Estimated by a model fitted to DFT

| Formula | Space group | System | Method | Result |
|---|---|---|---|---|
| Si | - | substitutional silver atom next to a substitutional gold atom | surrogate DFT-HSE06 | E_bind ((Ag_Si-Au_Si)⁺ formed from Ag_Si⁰ + Au_Si⁺, energy cost of separating the pair) 1.63 eV |
| HfO₂ | Pca2₁ | silicon-on-oxygen substitution next to iron in an interstitial position | ML-DFT-HSE06 | E_bind (neutral pair from neutral constituents, energy cost of separating the pair) 1.88 eV |
| GaN | - | tungsten-on-gallium substitution next to a nitrogen-site vacancy | ML-predicted DFT-HSE06 | E_bind (Fermi level at the valence band maximum, energy cost of separating the pair) -2.04 eV |
| BN | F-43m | Be on B's site next to interstitial K | surrogate DFT-HSE06 | E_bind (Fermi level at the conduction band minimum, energy cost of separating the pair) 1.13 eV |
| Ge | - | substitutional iodine atom next to a substitutional indium atom | ML-estimated DFT-HSE06 | E_bind (neutral pair from neutral constituents, energy cost of separating the pair) 1.68 eV |